Neural-network predictions for known or invented materials

When the BiTaO₄(110)/SnO₂(110) heterointerface is calculated with ML-r2SCAN+rVV10 with HSE06 band edges, the valence offset (film less substrate) is 0.33 eV.

We ran ML-DFT-r2SCAN on amorphous Si74Al21Ti5 oxynitride with 40% N (remark: a learned potential made the glass) and found that its formation energy is -2.13 eV/atom.

We ran ML-HSE06 + SOC on the In₀.₆₈₇₅Al₀.₃₁₂₅As₀.₁₈₇₅P₀.₈₁₂₅–In₀.₈₇₅Al₀.₁₂₅As heterointerface, pseudomorphic on GaSb(001) (remark: this method failed a lab check) and found that its hole barrier from the first layer into the second is -0.17 eV.

When glassy Zn₂₈.₁W₈.₁Sc₄.₅O₅₉.₃ is calculated with ML-r2SCAN+rVV10 (remark: a learned potential made the glass), the formation energy is -2.04 eV/atom.

We ran ML-r2SCAN with hybrid band edges on an a-Al₀.₅Ta₀.₅Te₁.₇₁N₀.₁₉/1L MoSe₂ stack (remark: a learned potential made the glass; this method failed a lab check) and found that its electron barrier is 0.96 eV.

When CuAl(SO4)2 (C2/m) is calculated with ML-DFT-r2SCAN, the electronic permittivity is 2.68.

We ran ML-DFT-r2SCAN on Mg and Ca on each other's sites in MgCa3O4 (Pmn21) (charge: 0) and found that its energy to exchange two nearby atoms is 0.01 eV.

We ran an ML model of a learned potential on amorphous La42Al36Si22 oxide and found that its density is 4.43 g/cm³.

When glassy Te₂₄.₆Sr₁₁.₅Sc₄.₉O₄₁.₄N₁₇.₇ is calculated with ML-DFT-HSE06 (remark: a learned potential made the glass), the predicted gap with tail states is 3.02 eV.

We ran ML-DFT-r2SCAN on K₃Ag₃Bi₂ (R3̄m) (temperature: 300 K) and found that its isotopically pure lattice thermal conductivity is 0.54 W/(m K).

When MgZn3Te4 (P-43m) is calculated with ML-r2SCAN+rVV10, the mean linear thermal expansion at 300 K is 7.5 ppm/K.

When Zn₃Ge₃N₄(011) (Pc) is calculated with ML-DFT-PBEsol, the work function is 4.51 eV.